formula	space group	case	functional	remark	acceptor level (0/-) above E_v [eV]
Mg4Te3O	P-43m	C on O's site	ML-HSE06	further charges may be stable	1.35
TaO5As	P4/n	yttrium-on-tantalum substitution (YTa)	ML-r2SCAN with HSE06 band edges	further charges may be stable	1.44
bismuth titanium oxide Bi2Ti2O7	C2/m	titanium monovacancy (VTi)	ML-HSE06	further charges may be stable	1.27
Mg2CdSe3	Cc	Cd vacancy	ML-HSE06	further charges may be stable	1.20
beryllium tungsten nitride Be3WN4	Pmn21	holmium-on-tungsten substitution (HoW)	ML-HSE06	further charges may be stable; 4f levels left out	1.31
Ge2TeSe	Pm	Co on Se's site	ML-r2SCAN+rVV10 with HSE06 band edges	further charges may be stable	0.00
GaMg2PN4	Pmn21	lithium-on-magnesium substitution (LiMg)	ML-r2SCAN with HSE06 band edges	further charges may be stable	1.03
MgTe2O5	Pbcn	lithium-on-magnesium substitution (LiMg)	ML-r2SCAN with HSE06 band edges	further charges may be stable	0.20